CuBAs<sub>4</sub>N<sub>4</sub> (P-43m) by ML-DD-r2SCANH with spin-orbit coupling -> difference between the lowest direct and fundamental band gaps (E<sub>dir</sub> − E<sub>g</sub>) in DD-r2SCANH 0.258 eV
ScSb<sub>3</sub>Te<sub>6</sub> (R-3m) by ML-DD-r2SCANH -> difference between the lowest direct and fundamental band gaps (E<sub>dir</sub> − E<sub>g</sub>) in DD-r2SCANH 0.039 eV
Lu<sub>2</sub>Ra<sub>3</sub>O<sub>6</sub> (I4/mmm) by ML-DD-r2SCANH with spin-orbit coupling -> difference between the lowest direct and fundamental band gaps (E<sub>dir</sub> − E<sub>g</sub>) in DD-r2SCANH 0.005 eV
RbLiAl6As6 (Pm) by ML-DD-r2SCANH with spin-orbit coupling -> difference between the lowest direct and fundamental band gaps (E<sub>dir</sub> − E<sub>g</sub>) in DD-r2SCANH 0.124 eV
NbMg<sub>2</sub>N<sub>3</sub> (Cmcm) by ML-DD-r2SCANH with spin-orbit coupling -> difference between the lowest direct and fundamental band gaps (E<sub>dir</sub> − E<sub>g</sub>) in DD-r2SCANH 0.114 eV
Sr3Pd2O7 (Cmcm) by ML-DD-r2SCANH with spin-orbit coupling -> difference between the lowest direct and fundamental band gaps (E<sub>dir</sub> − E<sub>g</sub>) in DD-r2SCANH 0.105 eV
Al<sub>2</sub>CaO<sub>4</sub> (P6<sub>3</sub>22) by ML-DD-r2SCANH with spin-orbit coupling -> difference between the lowest direct and fundamental band gaps (E<sub>dir</sub> − E<sub>g</sub>) in DD-r2SCANH 0.033 eV
Ta<sub>2</sub>MgSr<sub>3</sub>O<sub>9</sub> (P-3m1) by ML-DD-r2SCANH with spin-orbit coupling -> difference between the lowest direct and fundamental band gaps (E<sub>dir</sub> − E<sub>g</sub>) in DD-r2SCANH 0.207 eV
In<sub>5</sub>Ge<sub>9</sub>WN<sub>19</sub> (Pca2<sub>1</sub>) by ML-DD-r2SCANH with spin-orbit coupling -> difference between the lowest direct and fundamental band gaps (E<sub>dir</sub> − E<sub>g</sub>) in DD-r2SCANH 0.006 eV
Y<sub>4</sub>Sm<sub>2</sub>BaSi<sub>5</sub>O<sub>20</sub> (Cc) by ML-DD-r2SCANH with spin-orbit coupling (remark: 4f levels left out) -> difference between the lowest direct and fundamental band gaps (E<sub>dir</sub> − E<sub>g</sub>) in DD-r2SCANH 0.020 eV
GeS<sub>2</sub> (Fd-3m) by ML-DD-r2SCANH with spin-orbit coupling -> difference between the lowest direct and fundamental band gaps (E<sub>dir</sub> − E<sub>g</sub>) in DD-r2SCANH 0.095 eV
ZnMg<sub>2</sub>Ge<sub>2</sub>O<sub>7</sub> (P-42<sub>1</sub>m) by ML-DD-r2SCANH with spin-orbit coupling -> difference between the lowest direct and fundamental band gaps (E<sub>dir</sub> − E<sub>g</sub>) in DD-r2SCANH 0.010 eV